| Compound | Symmetry | Case | Functional | Remark | Result |
|---|---|---|---|---|---|
| TiSiTe6 | C2/m | - | ML-r²SCAN+rVV10 | - | effective mass of holes 0.38 m₀ |
| CrF₅Mg | #71 | - | ML-r²SCAN+U | - | effective mass of holes 10.6 m₀ |
| polar orthorhombic hafnia-structured ZrO₂(210)/W(110) interface | - | - | ML-r²SCAN+rVV10 | this method failed a lab check | W_sep 1.71 J/m² |
| CrCu₂Pd₉ | #123 | Cr and Pd on each other's sites, charge: 0 | ML-DFT (r2SCAN) | - | defect formation energy E_form of a closely spaced antisite pair 0.09 eV |
| AgBaSc₂ | #194 | - | ML-r²SCAN, quasi-harmonic to first order | - | average linear CTE at 300 K (r2SCAN) 14.5 ppm/°C |
| Al₄CuInS₈ | #160 | neutral copper vacancy, Cu-rich growth conditions | ML-r²SCAN+rVV10 | - | defect formation energy 0.61 eV |
| Cs₂F₄O₂U | #14 | - | ML-r²SCAN+rVV10 | - | compression modulus 30.1 GPa |
| C₁₇H₁₄ClNO₂ | #2 | temperature: 300 | ML-DFT (r2SCAN) | - | lattice contribution to the thermal conductivity at 300 K (directional average, single isotope per element, r2SCAN + BTE) 1.43 W/(m K) |
| MoO₇Ta₂ | #12 | - | ML-r²SCAN+U | - | compression modulus 226 GPa |
| Ca₃Ga₂N₄ | #15 | Ca and Ga on each other's sites, charge: 0 | ML-DFT (r2SCAN) | - | defect formation energy E_form of a closely spaced antisite pair 3.39 eV |
| Au₆Tl | #139 | - | ML-r²SCAN+rVV10 | - | compression modulus 117 GPa |
| Au₂K₂Ru | #44 | - | ML-r²SCAN+rVV10 | - | compression modulus 39.6 GPa |